These calculated values have been blurred a little, so none is exact

1. HfZrO4 (Pc), nearest-neighbour configuration of substitutional N on the O site and the W-on-Hf substitution, an ordered alloy: approximate HSE06 (remark: a level of N_O–W_Hf may be missing) energy lowering upon pairing, N_O(-1) + W_Hf(+1) → N_O–W_Hf(0) 0.91 eV
2. monoclinic HfO2 (P21/c), 1NN complex of Ti at a site normally held by Hf with N occupying one O site: approximate HSE06 energy released by the reaction N_O(+2) + Ti_Hf(0) → N_O–Ti_Hf(+2) 0.6 eV
3. 2H-AlN, B on Al's site next to Si on Al's site: approximate HSE06 binding energy (positive if they attract) (B_Al(+1) + Si_Al(+1) → B_Al–Si_Al(+2)) -0.56 eV
4. wurtzite GaN, O on N's site next to Sn on Ga's site: approximate HSE06 binding energy for E_F pinned at the valence band's top -0.72 eV